ML-r2SCAN+rVV10 with HSE06 band edges predicts that cubic KMgF3(110) on mullite-type Bi2Al4O9(001), lattice match 2 has a VBO (KMgF3 − Bi2Al4O9) of -3.92 eV. ML-r2SCAN+rVV10 with HSE06 band edges gives Pm-3m SrTiO3(100) on Pnma GdAlO3(110), fit 3 (remark: 4f levels left out) a VBO (SrTiO3 − GdAlO3) of 0.54 eV.